Machine-learning estimates, not calculations

Within ML-estimated r2SCAN+rVV10, the bcc lithium(110)/tetragonal tin dioxide (101) interface (remark: this method failed a lab check: work of separation) is found to have an interfacial work of separation of 3.47 J m⁻².
the tetragonal dihafnium silicide (001)/monoclinic yttrium orthosilicate (10-1) interface was studied in ML-estimated r2SCAN+rVV10 (remark: this method failed a lab check: work of separation), where its interfacial work of separation equals 1.81 J m⁻².
Within ML-estimated r2SCAN+rVV10, the β-PbF2(110)/tetragonal praseodymium oxychloride (001) interface is found to have an interfacial work of separation of 0.44 J m⁻².
the cubic rubidium hexachlorotellurate (100)/tetragonal RuIn3(001) interface was studied in ML-estimated r2SCAN+rVV10, where its interfacial work of separation equals 0.34 J m⁻².
the tetragonal Ti5Te4(100)/orthorhombic divanadium carbide (110) interface was studied in ML-estimated r2SCAN+rVV10, where its interfacial work of separation equals 1.72 J m⁻².
the A15 Nb3Au(110)/fcc platinum(111) interface was studied in ML-estimated r2SCAN+rVV10, where its interfacial work of separation equals 5.73 J m⁻².
Within ML-estimated r2SCAN+rVV10, I-42d MgSiAs2(101) on Fm-3m SrF2(110) is found to have an interfacial work of separation of 0.68 J m⁻².
Fm-3m HfN(100) on Cc BiScO3(010) was studied in ML-estimated r2SCAN+rVV10 (remark: this method failed a lab check: work of separation), where its interfacial work of separation equals 2.99 J m⁻².
Within ML-estimated r2SCAN+rVV10, the hexagonal zirconium(10-10)/rhombohedral SrNiF6(11-20) interface (remark: this method failed a lab check: work of separation) is found to have an interfacial work of separation of 6.22 J m⁻².
the cubic titanium nitride (100)/cubic rubidium fluoride (100) interface was studied in ML-estimated r2SCAN+rVV10 (remark: this method failed a lab check: work of separation), where its interfacial work of separation equals 0.45 J m⁻².
the hexagonal ruthenium(0001)/tetragonal potassium tetrachloroplatinate (201) interface was studied in ML-estimated r2SCAN+rVV10 (remark: this method failed a lab check: work of separation), where its interfacial work of separation equals 0.55 J m⁻².
Within ML-estimated r2SCAN+rVV10, the rhombohedral PdCoO2(0001)/orthorhombic Si2CN4(100) interface (remark: this method failed a lab check: work of separation) is found to have an interfacial work of separation of 2.65 J m⁻².
P6222 TaGe2(0001) on Fd-3m LiZn(111) was studied in ML-estimated r2SCAN+rVV10, where its interfacial work of separation equals 1.73 J m⁻².
the tetragonal iron palladium (001)/tetragonal bismuth oxyselenide (112) interface was studied in ML-estimated r2SCAN+rVV10 (remark: this method failed a lab check: work of separation), where its interfacial work of separation equals 2.21 J m⁻².
Within ML-estimated r2SCAN+rVV10, the cubic lanthanum tristannide (110)/tetragonal lead chlorofluoride (001) interface (remark: this method failed a lab check: work of separation) is found to have an interfacial work of separation of 0.57 J m⁻².
the cobalt(0001)/Sr-terminated strontium stannate (010) interface was studied in ML-estimated r2SCAN+rVV10 (remark: this method failed a lab check: a work of adhesion's change between two substrates), where its interfacial work of separation equals 1.1 J m⁻².